Estimates, from a fitted model

ML-estimated elastic stiffness c_12 [gigapascals]
VNbW [Im-3m, #229] is 173
Hf2Mg6Si5 is 44.4
Nb0.6W0.4 is 162
Fe0.5Co0.5W0.95 is 210
Zr7Pt3 is 125
bromine monofluoride is 7.5
CsCl0.07Br0.93 is 9.3
Na0.99Li0.01F is 22.6